Properties predicted by machine learning for known or invented materials (not calculations):

| Formula | Symmetry | Theory | Plasma frequency [eV] |
|---|---|---|---|
| La3MoP2 | Immm | ML-r2SCAN+rVV10 | 2.57 |